Estimated by a model fitted to DFT

estimated r2SCAN+rVV10 predicts that chalcopyrite MgGeAs2(001) deposited on defect chalcopyrite ZnIn2Se4(100) has an interfacial work of separation of 1.17 J/m².
estimated r2SCAN+rVV10 gives Fm-3m NiSi2(111) on P63/mmc Co(0001) an interfacial work of separation of 3.45 J/m².
estimated r2SCAN+rVV10 gives Pm-3n V3Si(110) on Fm-3m K2Te(110) (remark: this method failed a lab check: work of separation) an interfacial work of separation of 0.95 J/m².
estimated r2SCAN+rVV10 predicts that P63/mmc Mg(10-10) on I41md TaAs(101) has an interfacial work of separation of 1.82 J/m².
estimated r2SCAN+rVV10 gives tetragonal SrWO4(101) deposited on zircon-type NbBO4(100) an interfacial work of separation of 0.72 J/m².
estimated r2SCAN+rVV10 predicts that chalcopyrite AgInTe2(110) deposited on cubic GaN(110) has an interfacial work of separation of 0.94 J/m².
estimated r2SCAN+rVV10 gives CsCl-type NdZn(111) deposited on trigonal HfTe2(0001) an interfacial work of separation of 1.48 J/m².
estimated r2SCAN+rVV10 gives rhombohedral MoB2(10-11) deposited on tetragonal Hf2Si(101) an interfacial work of separation of 4.06 J/m².
estimated r2SCAN+rVV10 predicts that orthorhombic AuSn4(010) deposited on orthorhombic BiF3(010) (remark: this method failed a lab check: work of separation) has an interfacial work of separation of 0.3 J/m².
estimated r2SCAN+rVV10 gives rhombohedral Ni3S2(10-11) deposited on cubic YP(100) an interfacial work of separation of 1.75 J/m².
estimated r2SCAN+rVV10 predicts that P-3m1 CaZn2As2(10-11) on Fd-3m CoAl2O4(100) has an interfacial work of separation of 1.44 J/m².
estimated r2SCAN+rVV10 predicts that tetragonal Ti5Si4(001) deposited on trigonal HfTe2(0001) has an interfacial work of separation of 1.22 J/m².